Rough figures, taken from calculations and perturbed at random.

According to approximate r2SCAN+rVV10 with HSE06 band edges, the barrier height for holes going from the film to the substrate for I4/mcm SrS₂(112) grown on R3̄m RbHoS₂(101̄4) (remark: 4f levels left out) equals 0.85 eV.
If you need the pair binding energy (Ca_Al⁻¹ + Ti_Al⁻¹ ⇌ (Ca_Al-Ti_Al)⁻², isolated defects minus complex) for the Ca-Ti pair (CaAl–TiAl) in sapphire (alumina), approximate HSE06 gives about -0.5 eV.
Evaluating the impurity segregation energy (interface minus bulk Si₀.₇₅Ge₀.₂₅) for the Si₀.₇₅Ge₀.₂₅/Si(110) heterojunction with O incorporated interstitially at the interface (1.19×10¹⁴ per cm²) (remark: the alloy is an ordered stand-in) with approximate r²SCAN gives about 0.03 eV.
For the junction between the Al₀.₅Ga₀.₅As layer and the underlying (001)-oriented GaAs, we find the approximate HSE06 barrier height for holes going from Al₀.₅Ga₀.₅As to GaAs to be -0.4 eV.
